Machine-learning estimates

When OsSi15B8P8 in No. 5 is calculated with ML-r2SCAN, the electronic dielectric permittivity εel (r2SCAN meta-GGA) is 13.
When Ca2Y3Co21Pt4 in No. 10 is calculated with ML-r2SCAN, the formation energy per atom is -0.2 eV/atom.
When BiAgRuS4 in No. 4 is calculated with ML-r2SCAN, the electronic dielectric permittivity εel (r2SCAN meta-GGA) is 14.
We ran ML-r2SCAN on Al3Ta on amorphous Al2O3 with 4.5 O/nm² between them (remark: a learned potential made the glass) and found that its rigid work of separation is 2.2 J/m2.